Task: estimate the ML-hybrid DFT (HSE06) result for Y₂CuO₆ (P-1, no. 2).
Answer: ε_∞ 5.0

Task: estimate the ML-DFT (r2SCAN) result for NaNO2 (Imm2).
Answer: ε_∞ 2.2

Q: What does ML-DFT (r2SCAN) give for Nb₂ZrO₇ (Pa-3, no. 205)?
A: The ε_∞ is 3.5.

Q: What does ML-DFT (r2SCAN) give for SrAg2SiSe4 (I222)?
A: The r2SCAN high-frequency relative permittivity is 6.8.